Calculated results with some random noise added

α-Al2O3, interstitial Cl atom carrying total charge -1 by approximate r2SCAN (remark: In r2SCAN a form with the displaced host atom further from the guest, or the host further rearranged, lies up to 0.2 eV below the lowest compact form; The r2SCAN search in 270 sites also met a path whose top is at only about 0.8 eV) → migration energy (in all three dimensions) 1.32 eV
HfO2 [Pca21], migration of interstitial Ni, polar orthorhombic, charge +2, unpaired electrons: 2 by approximate r2SCAN → migration enthalpy (along [0 0 1]) 2.46 eV
zinc-blende GaAs, substitutional As on the Ga site as a nearest neighbour of the Si_Ga substitutional defect by approximate HSE06 → binding energy associated with As_Ga(+2) + Si_Ga(+1) → As_Ga–Si_Ga(+3) -0.69 eV
monoclinic ZrO2, one F atom in an interstitial position in the first coordination shell of a single F atom replacing O by approximate HSE06 (remark: F_O–F_i can rearrange into a lower defect) → 0/-1 level relative to the VBM 4.92 eV